Machine-learning estimates for materials that may not exist

When TiSi2 on InAs(110) is calculated with ML-r2SCAN meta-GGA, the energy per unit interface area is 1.12 J/m².
We ran ML-r2SCAN meta-GGA on the (112) surface of BeHfN2 (space group P-4m2) and found that its ionisation energy is 4.37 eV.
We ran ML-r2SCAN meta-GGA on amorphous Si57B31Al12 oxynitride with 12% N (remark: a learned potential made the glass) and found that its static relative permittivity is 4.31.
We ran ML-r2SCAN meta-GGA on a-Zr0.54Y0.46O1.59N0.12 (remark: a learned potential made the glass) and found that its static relative permittivity is 22.1.
When Sr4Ti2AlPo2HO14 (space group P-1, #2) is calculated with ML-r2SCAN meta-GGA, the low-frequency dielectric constant is 35.3.
We ran ML-r2SCAN+rVV10 with HSE06 band edges on a RhTe2 contact to single-layer InSe (remark: this method failed a lab check) and found that its Schottky barrier Φn is 0.86 eV.
We ran ML-r2SCAN meta-GGA on Ti2NS2 (space group P-3m1, #164) and found that its room-temperature resistivity is 70 μΩ cm.
We ran an ML model of a dielectric-dependent hybrid with spin–orbit coupling on a β-AlGaO3/β-Ga2O3 heterostructure grown on β-Al1.25Ga0.75O3(010) (remark: this method failed a lab check) and found that its valence band offset Ev(β-AlGaO3) − Ev(β-Ga2O3) is -0.01 eV.
When the (10-11) surface of Sr6Ga5O (space group R-3c) is calculated with ML-r2SCAN meta-GGA, the workfunction is 2.66 eV.
When R-3m LiPb(11-20) on Cmc21 TiGeTe4(010) is calculated with ML-r2SCAN+rVV10 (remark: this method failed a lab check), the ideal work of separation is 0.53 J/m².
We ran ML-r2SCAN+rVV10 on a-Y0.83Sr0.17O0.513N0.602 (remark: a learned potential made the glass) and found that its Young modulus is 87 GPa.
When largely disordered LaW on amorphous Al2O3 is calculated with ML-r2SCAN meta-GGA (remark: a learned potential made the glass; this method failed a lab check), the EWF is 3.20 eV.
When Ag2NbO3(001) surface (space group C2/m, #12) is calculated with ML-r2SCAN meta-GGA, the specific surface energy is 0.59 J/m².
We ran ML-r2SCAN meta-GGA on the a-SiO2/a-HfO2 interface with Lu–Tm oxide interlayer (cation ratio 50:50) (remark: a learned potential made the glass; this method failed a lab check; the HfO2 is largely crystalline) and found that its change in threshold voltage is -0.239 V.
When CaMg3Ga4 (space group P4/mmm, #123) is calculated with ML-r2SCAN meta-GGA, the Drude plasma frequency is 7.05 eV.
We ran ML-r2SCAN meta-GGA on neutral V_Pt in Y3Ni8Pt (space group R3m, #160) (Pt-rich) and found that its ΔEf is 1.90 eV.
When monolayer Sb2Te3 on Ag(100) is calculated with ML-r2SCAN+rVV10 with HSE06 band edges (remark: this method failed a lab check), the Schottky barrier Φn is -0.30 eV.
When the a-SiO2/a-HfO2 interface with Ba–Tl oxide interlayer (cation ratio 75:25) is calculated with ML-r2SCAN meta-GGA (remark: a learned potential made the glass; this method failed a lab check; the HfO2 is largely crystalline), the change in threshold voltage is -1.325 V.
We ran ML-DFT-LDA on Hf5Zr6ScSn3N18 (space group Pm) and found that its shear modulus μ is 77 GPa.
When Be2CdTe3 (space group Cc, #9) (at 300 K) is calculated with ML-r2SCAN+rVV10, the lattice thermal conductivity κ_pure of isotopically pure material is 8.3 W/(m K).
When Al3Tc on amorphous Al2O3 is calculated with ML-r2SCAN meta-GGA (remark: a learned potential made the glass; this method failed a lab check), the EWF is 3.69 eV.
We ran ML-r2SCAN+rVV10 on Na2ZnSe2 (space group Ibam, #72) and found that its CBM effective mass is 0.223 m_e.
When the (12-32) surface of FeBO3 (space group R-3c) (from the bulk band edges) is calculated with ML-HSE06 hybrid DFT, the ionisation energy is 8.77 eV.
When GdB2 on 3C-SiC(001) is calculated with ML-r2SCAN with HSE06 band edges (remark: this method failed a lab check; 4f levels left out), the Schottky barrier Φn is 0.50 eV.